Cu2HgGeS4 (103)/RbTbSe2 (10-11) stack / ML-r2SCAN+rVV10 with HSE06 band edges (remark: 4f levels left out) / valence-band offset (film minus the substrate) 0.3 eV
glassy Hf15.7Ti9Nb7.4O67.9 / ML-r2SCAN with HSE06's shift (remark: a learned potential made the glass; this method failed a lab check) / estimated optical band gap E_g from the Tauc plot 4.2 eV